Neural-network predictions for possibly hypothetical materials:

ML-HSE06 gives AgO₂₀Ta₃Ti₆ (C2) (remark: without LO-TO splitting) a highest optical phonon frequency at Γ of 934 cm⁻¹.
ML-r²SCAN with HSE06 band edges gives antisite Al on the Sc sublattice (Al_Sc) in AlO₆Sc₃ (R3̄) (remark: further charges may be stable) a (+/0) CTL above the VBM of 0.8 eV.
ML-r2SCAN gives crystalline IrZn on amorphous ZrO2 with 7 O/nm² between them (remark: a learned potential made the glass; this method failed a lab check) an effective work function of 5.2 eV.
ML-r²SCAN, without spin-orbit coupling gives F₄PbTl₂ (I4/mmm) an electron band mass of 0.5 m0.